Output of a DFT surrogate for materials that may not exist (not first-principles results):

With ML-DFT-r2SCAN, we obtain for Mo₁₅NiAl₁₆ (space group Cm) a shear modulus of 96 GPa.